Machine-learning estimates, not calculations

According to surrogate r²SCAN+rVV10, P213 PtAl(110) on Pn-3m Ag2O(110) (remark: this method failed a lab check: work of separation) has an interfacial work of separation of 3.36 J/m2. At the surrogate r²SCAN+rVV10 level, RbSmO2(10-14) deposited on Sr2GeSe4(100) shows an interfacial work of separation of 0.64 J/m2. At the surrogate r²SCAN+rVV10 level, Ta2Se(001) deposited on WN(0001) shows an interfacial work of separation of 1.5 J/m2. At the surrogate r²SCAN+rVV10 level, Pm-3m NdCd(110) on Pm-3m ScPt3(100) shows an interfacial work of separation of 3.69 J/m2. At the surrogate r²SCAN+rVV10 level, Pa(101) deposited on SrF2(111) (remark: this method failed a lab check: work of separation) shows an interfacial work of separation of 0.85 J/m2. At the surrogate r²SCAN+rVV10 level, SiS2(010) deposited on Sr3GaN3(0001) shows an interfacial work of separation of 0.35 J/m2. According to surrogate r²SCAN+rVV10, NdGa2(0001) deposited on TiSi2(001) [Fddd] has an interfacial work of separation of 2.77 J/m2. At the surrogate r²SCAN+rVV10 level, TaSi2(10-10) deposited on Ni3P(101) shows an interfacial work of separation of 3.88 J/m2. At the surrogate r²SCAN+rVV10 level, LaZn(110) deposited on TiO(20-1) shows an interfacial work of separation of 1.73 J/m2. According to surrogate r²SCAN+rVV10, Ag(110) deposited on ThCl4(001) (remark: this method failed a lab check: work of separation) has an interfacial work of separation of 0.47 J/m2. At the surrogate r²SCAN+rVV10 level, K2O(111) deposited on AlAs(111)A shows an interfacial work of separation of 0.46 J/m2. According to surrogate r²SCAN+rVV10, NbPd3(112) deposited on GaF3(10-14) (remark: this method failed a lab check: work of separation) has an interfacial work of separation of 1.33 J/m2. At the surrogate r²SCAN+rVV10 level, fcc Co(110) deposited on KPrS2(10-14) (remark: this method failed a lab check: work of separation) shows an interfacial work of separation of 1.31 J/m2. At the surrogate r²SCAN+rVV10 level, Ti(0001) deposited on Sc5Ge3(10-10) shows an interfacial work of separation of 3.56 J/m2. According to surrogate r²SCAN+rVV10, P4/mmm NbIr(101) on R-3m SnSb2Te4(0001) (remark: this method failed a lab check: work of separation) has an interfacial work of separation of 1.59 J/m2. According to surrogate r²SCAN+rVV10, the LiNbO3(11−20)/Al(111) interface (remark: this method failed a lab check: a work of adhesion's change between two substrates) has an interfacial work of separation of 1.29 J/m2.